compound  space group  functional  hole polaron coupling constant (Froehlich alpha)
BaCaMgAs2  P-31m  ML-r²SCAN+rVV10 and r²SCAN  1.06